A fitted model's guesses (not simulated directly).

According to ML-r²SCAN+rVV10 with HSE06 band edges, a film of SiC2N4 (110) on Bi2TeO6 (111) has a hole barrier from SiC2N4 into Bi2TeO6 of 0.45 eV. At the ML-r²SCAN+rVV10 with HSE06 band edges level, P4mm BaTiO3(110) on P21/c XeF4(10-2) shows a hole barrier from BaTiO3 into XeF4 of 1.32 eV. At the ML-r²SCAN+rVV10 with HSE06 band edges level, a film of NaScO2 (0001) on ScAl3C3 (0001) shows a hole barrier from NaScO2 into ScAl3C3 of -4.14 eV. At the ML-r²SCAN+rVV10 with HSE06 band edges level, a film of P (010) on trigonal GeO2 (10-10) shows a hole barrier from P into GeO2 of 4.33 eV. According to ML-r²SCAN+rVV10 with HSE06 band edges, Fm-3m NaI(100) on Pmn21 AgCu2PS4(110) has a hole barrier from NaI into AgCu2PS4 of -0.75 eV. At the ML-r²SCAN+rVV10 with HSE06 band edges level, a film of GeSb2Te4 (0001) on RbH (100), coincidence cell 2 shows a hole barrier from GeSb2Te4 into RbH of 0.29 eV. At the ML-r²SCAN+rVV10 with HSE06 band edges level, Cmce Ba2PdF6(100) on I4mm BaSrTi2O6(110) [perovskite (100)] shows a hole barrier from Ba2PdF6 into BaSrTi2O6 of -0.13 eV. At the ML-r²SCAN+rVV10 with HSE06 band edges level, a film of CaMg2Sb2 (0001) on V3N5 (001) (Cmcm) shows a hole barrier from CaMg2Sb2 into V3N5 of 1.34 eV.